Learned estimates of DFT results for materials that may not exist (not first-principles results).

| Crystal | Symmetry | Theory | Remark | Result |
|---|---|---|---|---|
| junction between β-Ga0.75Al1.25O3 and β-In0.25Al0.75GaO3, coherently strained to (001)-oriented β-Ga2O3 | - | an ML model of a dielectric-dependent hybrid + SOC | this method failed a lab check | conduction band offset of β-Al0.75In0.25GaO3 with respect to β-Al1.25Ga0.75O3 -0.66 eV |
| germanium-silicon-antimony-selenium glass (17 at.% Ge, 41 at.% Si, 12 at.% Sb and 30 at.% Se) | - | ML-r²SCAN with HSE06's shift | a learned potential made the glass; this method failed a lab check | estimated Tauc gap 0.96 eV |
| Ta8Ir8Sr15NaO48 | P1 | ML-DFT-r2SCAN | - | estimated bandgap energy 0.00 eV |
| MgIr on top of Al2O3 | - | ML-DFT-r2SCAN | a learned potential made the glass; this method failed a lab check | WF_eff 3.48 eV |